ML-r²SCAN+rVV10 predicts that CrMo2S4Se2 (R3m) has an intraband plasma frequency of 0.86 eV.